Neural-network predictions for possibly hypothetical materials (not first-principles results):

[ML-r²SCAN] Ir6ScMo5 (Immm): N(E_F) = 0.564 per eV per atom
[ML-r²SCAN] Y7O8 (Fm-3m): N(E_F) = 0.294 per eV per atom